Within ML-r²SCAN, AlMgSrPO6 (021) (space group #8) is found to have a surface formation energy of 1.00 J/m2.
Within ML-r2SCAN+rVV10, In2SrP2 (21-30) (space group #194) is found to have a surface formation energy of 0.95 J/m2.